formula & space group & method & hole effective mass along c [m_e] \\
\hline
MgCoBr4 & #1 & ML-r2SCAN+U+rVV10 & 4.4 \\
C12H14N2Te6S & #15 & ML-r2SCAN+rVV10 & 0.75 \\
MgBeTe2 & #31 & ML-r2SCAN+rVV10 & 0.93 \\
Rb2ThBr5Cl & #7 & ML-r2SCAN+rVV10 & 4.3 \\
KMg2ScS4 & #164 & ML-r²SCAN & 9.4 \\
ordered NaBr0.2Cl0.8 & #87 & ML-r2SCAN+rVV10 & 2.48 \\
LaSeBr & #14 & ML-r2SCAN+rVV10 & 0.83 \\
Ba4PtS3 & #139 & ML-r²SCAN & 1.61 \\
Cr2Ge2O5 & #33 & ML-r²SCAN & 5.8 \\
K(C2Cu5O2N)(NO3) & #9 & ML-r²SCAN & 2.47 \\
CsKMoSe4 & P21/m & ML-r2SCAN+rVV10 & 2.46 \\
KNa2YBi2 & #164 & ML-r2SCAN+rVV10 & 0.160 \\
MnAt2 & P-3m1 & ML-r2SCAN+rVV10 & 2.81 \\
LaO(NO3) & #38 & ML-r²SCAN & 4.1 \\
RbSc4AlZnTe9 & P63 & ML-r2SCAN+rVV10 & 1.34 \\
Rb4AsIr2Te10 & #36 & ML-r²SCAN & 1.25 \\
Na2Pt(FN)4Br2 & #14 & ML-r²SCAN & 4.3 \\
Rb8Mg3Zn4NiF24 & #123 & ML-r²SCAN & 5.6 \\
Ca4Zr7MnFe7H42F10 & P-1 & ML-r2SCAN+U & 9.5 \\
α-NbO(PO4) & - & ML-r²SCAN & 2.50 \\
(N2H5)(H2CO4) & #19 & ML-r2SCAN+rVV10 & 13.5 \\
Rb2GePd2S4 & #69 & ML-r2SCAN+rVV10 & 3.3 \\
KCaAlF6 & P-31c & ML-r²SCAN & 21.3 \\
MgNiPbF6 & #149 & ML-r2SCAN+U & 1.44 \\